Surrogate-model predictions

ML-DFT-r2SCAN predicts that migration of the Fe interstitial in HfO$_2$ (hafnium dioxide) [Pca2$_1$, orthorhombic] (polar orthorhombic, q = 0) has a migration barrier of 1.78 eV. estimated DFT-HSE06 gives Al-site Sb next to La-site Fe (Sb$_{\mathrm{Al}}$–Fe$_{\mathrm{La}}$) in rhombohedral lanthanum aluminum oxide [R$\bar{3}$c, rhombohedral] (remark: shallow levels aren't counted) a (2-/1-) double acceptor level above the valence band of 4.88 eV. ML-predicted DFT-HSE06 gives La-site Sn next to O-site C (Sn$_{\mathrm{La}}$–C$_{\mathrm{O}}$) in hexagonal lanthanum(III) oxide a pair binding energy (energy released on pairing) for C$_{\mathrm{O}}^{1-}$ + Sn$_{\mathrm{La}}^{1+}$ → (C$_{\mathrm{O}}$-Sn$_{\mathrm{La}}$)$^{0}$ of 1.57 eV. surrogate DFT-HSE06 predicts that N at an interstitial site next to Si-site S (N$_{\mathrm{i}}$–S$_{\mathrm{Si}}$) in 4H-silicon carbide has a pair binding energy (energy released on pairing) for S$_{\mathrm{Si}}^{1+}$ + N$_{\mathrm{i}}^{0}$ → (S$_{\mathrm{Si}}$-N$_{\mathrm{i}}$)$^{1+}$ of 2.16 eV. ML-estimated DFT-HSE06 gives Li at an interstitial site next to Cl at an interstitial site (Li$_{\mathrm{i}}$–Cl$_{\mathrm{i}}$) in zincblende gallium(III) arsenide [F$\bar{4}$3m, cubic] a pair binding energy (energy released on pairing) for E$_F$ at the CBM of 0.64 eV. ML-estimated DFT-HSE06 predicts that Ga on Sn's site next to Ti on Sn's site in α-SnO [P4/nmm] (remark: shallow levels aren't counted) has a (0/1+) donor level above the valence band of 0.16 eV. ML-predicted DFT-HSE06 predicts that a Ti vacancy defect next to Ti-site Lu (Vac$_{\mathrm{Ti}}$–Lu$_{\mathrm{Ti}}$) in antiferrodistortive strontium titanium oxide has a pair binding energy (energy released on pairing) for E$_F$ at the CBM of -0.23 eV. ML-DFT-HSE06 gives Na at an interstitial site next to Na at an interstitial site (Na$_{\mathrm{i}}$–Na$_{\mathrm{i}}$) in β-silicon nitride (remark: shallow levels aren't counted) a (2-/0) transition level above the valence band of 5.55 eV.